Estimates, from a fitted model

For each compound: ML-estimated band gap E_g [eV]; ML-estimated thermal conductivity κ [W/(m K)]; ML-estimated highest phonon frequency [meV]; ML-estimated Debye temperature [K]
TlAlTe2, 1.27 0.61 42 153
YbP5O14, 4.64 3.4 170 420
NaYPb3S5, 1.61 0.79 33 214
SrNaB3H12, 7.02 2.6 300 383
orthorhombic ZnIr0.05As0.95 (Pbca, no. 61), 0.87 2.0 32 287
Li5LaSr2S6, 3.51 1.7 51 370
Tl3Cr2P3S12 (P21/c), 1.46 0.9 78 194
CuCaCl4, 2.81 1.5 43 214
Ag2ZrSeS2, 1.29 0.41 42 191
Rb2SeI6, 1.27 0.46 23 109
Y0.3Bi0.7ScO3, 3.06 1.5 89 422
KAg5P2O8, 2.72 0.9 130 230
Hg0.8Ag0.2AsO3, 2.77 1.6 110 250
orthorhombic MgGeN1.6O0.4 (Pna21, no. 33), 3.98 14 100 621
Sn0.996S0.976I0.028, 1.17 1.2 34 216
Cr0.37Bi2Sn0.63Te4, 0.12 0.71 20 154
Te3ClO4, 3.08 1.9 83 220
Bi4PbSe4O12, 2.98 0.9 90 223
InRbCs2Cl6, 4.88 0.60 38 153
HgMg4Te4S, 1.86 1.0 42 184
OsCdLu2Se6, 0.71 1.3 29 196
MgSe0.84S0.16, 4.34 2.6 36 383
NiVNaO4, 2.20 3.7 110 487
Mn4Sb2I3, 1.73 1.3 27 157
cubic Ir0.4Os0.6S2 (Pa-3, no. 205), 1.46 15 58 382
rhombohedral YbHO2 (R-3m, no. 166), 4.60 4.7 230 396
MoTl2RbF6, 2.78 0.9 58 186
K5CuO6 (C2/c), 1.49 1.6 93 272
Pr2CdS4, 2.31 1.6 40 245
Cd0.8Hg0.2S, 1.84 2.5 38 201
Hg0.01Ga0.99As0.99Te0.01, 1.30 16 33 330
FeRb4Br6, 3.07 0.69 22 142